Machine-learning estimates, not calculations

ML-HSE06 predicts that Ag on Zr's site next to As on Hf's site in HfZrO4 (Pc) (an ordered alloy) has a binding energy of the complex for (Ag_Zr–As_Hf)^{0} formed from Ag_Zr^{-} + As_Hf^{+} (energy cost of separating the pair) of 0.73 eV.
ML-predicted HSE06 predicts that the (N_O + N_O) complex in HfO2 (Pca2_1) has a binding energy of the complex for EF at the CBM (energy cost of separating the pair) of -0.22 eV.
ML-HSE06 predicts that C on In's site next to interstitial Co in bixbyite In2O3 (Ia-3) has a binding energy of the complex for (C_In–Co_i)^{3+} formed from C_In^{+} + Co_i^{2+} (energy cost of separating the pair) of 0.59 eV.
surrogate HSE06 predicts that the (Cd_Be + Hf_Be) complex in bromellite (BeO) has a binding energy of the complex for (Cd_Be–Hf_Be)^{2+} formed from Cd_Be^{0} + Hf_Be^{2+} (energy cost of separating the pair) of 0.08 eV.
surrogate HSE06 gives the (F_O + Se_O) complex in corundum (Al2O3) a binding energy of the complex for (F_O–Se_O)^{3+} formed from F_O^{+} + Se_O^{2+} (energy cost of separating the pair) of -0.4 eV.
ML-predicted HSE06 gives In on Al's site next to W on Al's site in wurtzite AlN (P63mc) a binding energy of the complex for (In_Al–W_Al)^{+} formed from In_Al^{0} + W_Al^{+} (energy cost of separating the pair) of 0.01 eV.
surrogate HSE06 gives the (Na_i + O_i) complex in 4H-SiC a binding energy of the complex for (Na_i–O_i)^{-} formed from Na_i^{+} + O_i^{2-} (energy cost of separating the pair) of 1.44 eV.
surrogate HSE06 predicts that the (Na_Zr + Se_O) complex in monoclinic ZrO2 has a binding energy of the complex for (Na_Zr–Se_O)^{3-} formed from Na_Zr^{3-} + Se_O^{0} (energy cost of separating the pair) of 0.64 eV.
estimated HSE06 predicts that the (S_C + F_i) complex in C (Fd-3m) has a binding energy of the complex for (S_C–F_i)^{-} formed from S_C^{0} + F_i^{-} (energy cost of separating the pair) of 1.03 eV.
estimated HSE06 predicts that the (B_Ga + F_Sb) complex in zinc-blende GaSb has a binding energy of the complex for (B_Ga–F_Sb)^{0} formed from B_Ga^{0} + F_Sb^{0} (energy cost of separating the pair) of 0.24 eV.
ML-HSE06 predicts that the (Zn_Ga + F_i) complex in 3C-GaP has a binding energy of the complex for neutral pair from neutral constituents (energy cost of separating the pair) of 1.14 eV.
estimated HSE06 gives Ge on Zn's site next to Mg on Zn's site in InGaZnO4 (P2/m) (an ordered alloy) a binding energy of the complex for neutral pair from neutral constituents (energy cost of separating the pair) of 0.01 eV.
ML-estimated HSE06 gives the (In_Ga + Si_O) complex in monoclinic Ga2O3 a binding energy of the complex for Fermi level at the host's own trapped hole's level (energy cost of separating the pair) of -0.44 eV.
surrogate HSE06 gives substitutional Ga next to substitutional vanadium in diamond-cubic Ge a binding energy of the complex for EF at the VBM (energy cost of separating the pair) of 0.5 eV.
ML-predicted HSE06 gives substitutional Pt next to a vanadium interstitial defect in diamond cubic Si a binding energy of the complex for (Pt_Si–vanadium_i)^{0} formed from Pt_Si^{-} + vanadium_i^{+} (energy cost of separating the pair) of 1.47 eV.
ML-estimated HSE06 predicts that C on N's site next to Cd on B's site in h-BN (P63/mmc) has a binding energy of the complex for EF at midgap (energy cost of separating the pair) of 0.1 eV.
ML-estimated HSE06 gives the (Al_Ga + Li_i) complex in cubic GaAs a binding energy of the complex for EF at midgap (energy cost of separating the pair) of -0.06 eV.
surrogate HSE06 predicts that the (C_Al + V_La) complex in rhombohedral LaAlO3 (R-3c) has a binding energy of the complex for (C_Al–V_La)^{+} formed from C_Al^{+} + V_La^{0} (energy cost of separating the pair) of 1.51 eV.
ML-HSE06 gives the (Ca_W + Si_Se) complex in 2H-WSe2 a binding energy of the complex for (Ca_W–Si_Se)^{2-} formed from Ca_W^{-} + Si_Se^{-} (energy cost of separating the pair) of 0.51 eV.
ML-HSE06 gives the (Al_La + C_i) complex in hexagonal La2O3 (P-3m1) a binding energy of the complex for EF at the CBM (energy cost of separating the pair) of 0.42 eV.
surrogate HSE06 gives the (Mg_Cd + Mg_Cd) complex in zinc-blende CdTe a binding energy of the complex for EF at the CBM (energy cost of separating the pair) of 0.05 eV.
ML-estimated HSE06 gives F on As's site next to Nb on B's site in cubic BAs (F-43m) a binding energy of the complex for (F_As–Nb_B)^{2-} formed from F_As^{2-} + Nb_B^{0} (energy cost of separating the pair) of 2.63 eV.
ML-predicted HSE06 gives the (S_N + Cu_i) complex in hexagonal GaN a binding energy of the complex for EF at the CBM (energy cost of separating the pair) of 0.81 eV.
surrogate HSE06 predicts that the (Pd_Ge + Ni_i) complex in zinc-blende Si0.5Ge0.5 (F-43m) (compositionally ordered alloy) has a binding energy of the complex for (Pd_Ge–Ni_i)^{+} formed from Pd_Ge^{+} + Ni_i^{0} (energy cost of separating the pair) of 0.5 eV.
estimated HSE06 gives the (C_Ge + Mn_i) complex in rutile GeO2 a binding energy of the complex for (C_Ge–Mn_i)^{2+} formed from C_Ge^{0} + Mn_i^{2+} (energy cost of separating the pair) of 1.65 eV.
estimated HSE06 predicts that In on Si's site next to O on N's site in β-Si3N4 (P63/m) has a binding energy of the complex for (In_Si–O_N)^{2-} formed from In_Si^{-} + O_N^{-} (energy cost of separating the pair) of 0.2 eV.
surrogate HSE06 gives Mg on Sn's site next to Sc on Sn's site in rutile SnO2 (P42/mnm) a binding energy of the complex for (Mg_Sn–Sc_Sn)^{2-} formed from Mg_Sn^{-} + Sc_Sn^{-} (energy cost of separating the pair) of 0.17 eV.
estimated HSE06 gives the (Be_Si + Ge_Si) complex in α-quartz SiO2 a binding energy of the complex for EF at the VBM (energy cost of separating the pair) of 0.29 eV.
estimated HSE06 gives the (P_Y + F_i) complex in cubic Y2O3 a binding energy of the complex for EF at midgap (energy cost of separating the pair) of 1.01 eV.